Learned estimates of DFT results for real and hypothetical materials:

Formula; Symmetry; System; Functional; Remark; Result
MgNbNi6; P4/mmm; (101) surface; ML-r2SCAN meta-GGA; -; workfunction 4.26 eV
amorphous Sb-Te-Se-Al (28 at.% Te, 20 at.% Se and 14 at.% Al, balance Sb); -; -; ML-r2SCAN with HSE06's shift; "a learned potential made the glass; this method failed a lab check"; estimated Tauc-plot optical bandgap 0.81 eV
monoclinic C₄H₁₄Na₂O₉Cr₄; Pc; -; ML-r2SCAN+rVV10; -; K0 31.9 GPa
amorphous Si52La48 oxynitride with 26% N; -; -; ML-r2SCAN meta-GGA; a learned potential made the glass; εs 16.2
KGaCl4; P212121; -; ML-r2SCAN and r2SCAN+rVV10; -; static εr 5.34
Y2Sc2CuPt5; Pm; -; ML-r2SCAN meta-GGA; -; plasma frequency 3.59 eV
langasite-type Sr₃Ga₃TaSi₂O₁₄; -; -; ML-HSE06 hybrid DFT; -; electronic part of the relative permittivity (εel) 3.11
orthorhombic Tl₃O₄F₂; Pmn2₁; -; ML-PBEsol+U; without LO-TO splitting; highest-frequency Γ mode without LO–TO splitting 712 1/cm
Au₃In in contact with InGaAs₂(001); -; -; ML-r2SCAN meta-GGA; -; specific interface energy γi 0.43 J m-2
tetragonal LaRuIrP₂; I4̄m2; neutral vacancy on the P sublattice (V_P), P-rich conditions; ML-r2SCAN meta-GGA; -; defect formation enthalpy ΔHf 2.45 eV
orthorhombic TaFe₅Pt₆; Cmmm; -; ML-r2SCAN meta-GGA; -; electrical resistivity at 300 K 12.5 μΩ·cm
orthorhombic Ag₂HgSiS₄; Pmn2₁; -; ML-r2SCAN meta-GGA; -; mh 1.07 m_e